Rough figures, taken from calculations and perturbed at random

With approximate HSE06, we obtain for substitutional yttrium on the germanium sublattice next to yttrium replacing a germanium atom in alpha-quartz GeO2 (remark: Y_Ge–Y_Ge(-2) has rearranged away from the named sites) a 0/-2 thermodynamic level (from VBM) of 2.51 eV.
Calculations on the P_Si-O_i pair in 4H-SiC with approximate HSE06 yield a +1/-1 charge-state transition energy above the VBM of 2.95 eV.
With approximate HSE06, we obtain for Si occupying one N site with substitutional Si on the N site as its nearest neighbour in beta-Si3N4 a complex binding energy for total charge +2 of -0.4 eV.
Calculations on a complex of a hydrogen atom at an interstitial site and a hydrogen interstitial in cubic CdTe with approximate HSE06 yield a binding energy of the 0 complex of 2.45 eV.
With approximate HSE06, we obtain for a nearest-neighbor pair of sulfur replacing an oxygen atom and a lutetium atom occupying a hafnium site in monoclinic HfO2 (remark: the host may rearrange around Lu_Hf–S_O(+5); Lu_Hf–S_O(+5) may not be converged; a level of Lu_Hf–S_O may be missing) a transition level above valence band (+5/+3) of 1.51 eV.
Calculations on interstitial Si diffusion in ZnO (P63mc) (wurtzite, charge +4) with approximate r2SCAN yield a hopping barrier for long-range diffusion (within the (0 0 1) plane) of 2.44 eV.
Calculations on the Ca monovacancy with a single F interstitial as its nearest neighbour in CaF2 (Fm-3m) with approximate HSE06 yield a (-1/-2) level measured from the valence band maximum of 2.47 eV.
With approximate HSE06, we obtain for the F_O-Ti_Hf pair in Hf0.5Zr0.5O2 in hafnia's polar orthorhombic form, with Hf and Zr in alternate (001) planes a (+2/+1) level measured from the valence band maximum of 0.47 eV.
Calculations on a complex of an extra H atom between lattice sites and one Ca atom in place of a host Ga atom at nearest-neighbour separation in wurtzite GaN with approximate HSE06 yield a binding energy (positive if they attract) (Ca_Ga(0) + H_i(+1) → Ca_Ga–H_i(+1)) of 1.35 eV.
With approximate HSE06, we obtain for the Hf_Si-V_Si pair in α-quartz SiO2 (remark: the host may rearrange around Hf_Si–v_Si(-1); Hf_Si–v_Si can rearrange into a lower defect) a 0/-1 level, VBM-referenced of 2.12 eV.
With approximate HSE06, we obtain for F on O's site next to Hf on Al's site in α-Al2O3 (remark: some electrons of F_O–Hf_Al(-3) may be the host's own) a location of ε(-2/-3) above the valence band edge of 7.54 eV.
With approximate HSE06, we obtain for one H atom in an interstitial position in the first coordination shell of the B monovacancy in cubic BAs (remark: at or just beyond a band edge in HSE06) a thermodynamic +1/0 level above the valence band of 0.1 eV.
Calculations on the Nb-on-Zr substitution immediately neighbouring Sc substituting for Zr in monoclinic ZrO2 with approximate HSE06 yield a transition level above valence band (0/-1) of 4.14 eV.
With approximate HSE06, we obtain for Se substituting Si and migrating via a Si vacancy in the +1 charge state in silicon (unpaired electrons: 1) (remark: The lowest form's or the saddle's largest moves, in the smaller cell and then in HSE06, add up to over 0.8 Å, so HSE06's value is less sure) a migration barrier (in all three dimensions) of 2.22 eV.
Calculations on a vacancy of As next to a vacancy of Ga in zinc-blende GaAs with approximate HSE06 (remark: v_As can rearrange into a lower defect; v_Ga can rearrange into a lower defect) yield a binding energy in the neutral charge state of 3.41 eV.
Calculations on the nearest-neighbour pair of the H interstitial and the H_i defect in zinc-blende ZnTe with approximate HSE06 yield a E_B (neutral) of 3.17 eV.